These calculated values have been blurred a little, so none is exact

According to approximate HSE, the complex formed by a substitutional phosphorus dopant and a substitutional phosphorus dopant in C [#227] has a pairing energy (P$_\text{C}^{+}$ + P$_\text{C}^{+}$ -> (P$_\text{C}$–P$_\text{C}$)$^{2+}$, energy cost of separating the pair) of -2.64 eV.